| formula | space group | case | method | remark | result |
|---|---|---|---|---|---|
| Al2In6Po9Te3 | I4_1/amd, tetragonal | - | ML-HSE06 hybrid DFT | - | estimated band gap 0.63 eV |
| lanthanum tantalum tin oxide glass (La0.49Ta0.3Sn0.21O1.905) | - | - | an ML model of a learned potential | - | density 6.09 g/cm³ |
| Pd4ZrTi3O12 | I4mm | Ti and Zr on each other's sites, charge: 0 | ML-r2SCAN meta-GGA | - | energy to exchange two nearby atoms -0.30 eV |
| NaLiBi2S4 | P1, triclinic | - | ML-r2SCAN meta-GGA | - | mean electron effective mass 0.32 m_e |
| Na2Li6CeO6 | R-3, rhombohedral | - | ML-r2SCAN meta-GGA | - | hole mass 4.1 m_e |
| Ge2Sb2Te6MoS3 | Cmce, orthorhombic | - | ML-r2SCAN+rVV10 | without LO-TO splitting | highest zone-center phonon frequency 366 cm-1 |
| Zr0.8Sb0.2O2.1 gate dielectric on GaN | - | - | ML-r2SCAN with hybrid band edges | a learned potential made the glass; this method failed a lab check | electron barrier 1.14 eV |
| CaZrO3 | I4/mcm | - | ML-r2SCAN meta-GGA | - | formation energy -3.53 eV/atom |
| EuBi2S4 | Pnma | (112) surface, from the bulk band edges | ML-HSE06 hybrid DFT | - | ionization energy 4.91 eV |
| MnGa4O8 | C2/m, monoclinic | - | ML-r2SCAN+U | - | shear modulus 80 GPa |
| Al3Co gate on Al2O3 | - | - | ML-r2SCAN meta-GGA | a learned potential made the glass; this method failed a lab check | effective work function 3.68 eV |
| PbTi2O6 | C2/m, monoclinic | substitutional F impurity at the O site (F_O) | ML-r2SCAN with HSE06 band edges | further charges may be stable | transition level above valence band (+1/0) 2.14 eV |
| C34H28N6O2 | P-1, triclinic | - | ML-r2SCAN+rVV10 | - | estimated band gap 2.32 eV |
| MgO(100)/Rb2Se(111) heterojunction | - | - | ML-r2SCAN+rVV10 with HSE06 band edges | - | valence offset (film less substrate) -1.81 eV |
| MgSTe (68.75% Te)/CdS0.1875Se0.3125Te0.5 heterojunction, (001) orientation, at the in-plane lattice constant of CdS0.3125Te0.6875 | - | - | ML-HSE06+SOC | this method failed a lab check | hole barrier from the first layer into the second -0.33 eV |
| SrZr(BO3)2 | R-3, rhombohedral | neutral vacancy on the O sublattice (V_O), O-rich growth conditions | ML-r2SCAN+rVV10 | - | formation energy 6.74 eV |